Surrogate-model predictions

iridium (111) on TiO2-ended barium titanate (001) by estimated r2SCAN+rVV10 (remark: this method failed a lab check: a work of adhesion's change between two substrates) → interfacial work of separation 1.71 J/m^2
Fm-3m TbAs(100) on Fm-3m YSe(100) by estimated r2SCAN+rVV10 → interfacial work of separation 1.46 J/m^2
face-centered cubic aluminum (100)/tetragonal MgAs$_4$ (101) interface by estimated r2SCAN+rVV10 (remark: this method failed a lab check: work of separation) → interfacial work of separation 0.86 J/m^2
P-62m Pd2Ge(10-10) on P63/m Nb3Se4(10-10) by estimated r2SCAN+rVV10 → interfacial work of separation 1.74 J/m^2
cubic magnesium sulfide (100)/cubic argon (111) interface by estimated r2SCAN+rVV10 → interfacial work of separation 0.15 J/m^2
R-3m Bi(01-12) on Cmce KO(010) by estimated r2SCAN+rVV10 (remark: this method failed a lab check: work of separation) → interfacial work of separation 0.4 J/m^2
hexagonal molybdenum phosphide (0001)/hexagonal NdGa$_2$ (10-11) interface by estimated r2SCAN+rVV10 → interfacial work of separation 3.55 J/m^2
hexagonal indium nitride (11-20)/tetragonal barium orthostannate (001) interface by estimated r2SCAN+rVV10 → interfacial work of separation 1.59 J/m^2